Surrogate-model predictions

| Formula | Method | Remark | Work of separation [J/m²] |
|---|---|---|---|
| HgPo(110) on top of CsBr(110) | ML-r2SCAN+rVV10 | this method failed a lab check: work of separation | 0.41 |
| hexagonal Co(0001) on top of Sr(10-11) | ML-r2SCAN+rVV10 | - | 2.23 |
| monoclinic MoTe2(001) on top of PtSn(10-10) | ML-r2SCAN+rVV10 | - | 0.56 |
| SnO2(110) on top of LaNbO4(110) | ML-r2SCAN+rVV10 | - | 0.84 |
| IrGe4(10-11) on top of Hf(10-10) | ML-r2SCAN+rVV10 | - | 3.54 |
| Cs2S(100) on top of BaTiF6(10-10) | ML-r2SCAN+rVV10 | - | 0.38 |
| Pbcn Mo2C(111) on I222 Ag2BaSnS4(001) | ML-r2SCAN+rVV10 | this method failed a lab check: work of separation | 2.24 |
| TaRu(110) on top of SrAg5(10-10) | ML-r2SCAN+rVV10 | - | 2.64 |
| Pt2Si(100) on top of PtGe2(101) | ML-r2SCAN+rVV10 | - | 2.35 |
| MgF2(110) on top of LiH(100) | ML-r2SCAN+rVV10 | - | 0.66 |
| LaSeF(10-12) on top of SrAgP(10-12) | ML-r2SCAN+rVV10 | - | 1.42 |
| TiSi2(010) [Cmcm] on top of KCl(110) | ML-r2SCAN+rVV10 | this method failed a lab check: work of separation | 0.57 |
| Rh(111) on top of SnO2(110) | ML-r2SCAN+rVV10 | this method failed a lab check: work of separation | 1.77 |
| Si2N2O(110) on top of SrCu2O2(100) | ML-r2SCAN+rVV10 | - | 2.41 |
| Hf3Te2(001) on top of t-HfO2(100) | ML-r2SCAN+rVV10 | this method failed a lab check: work of separation | 0.45 |
| I4/mmm WSi2(110) on Cmc21 Cs2Se3(110) | ML-r2SCAN+rVV10 | this method failed a lab check: work of separation | 1.1 |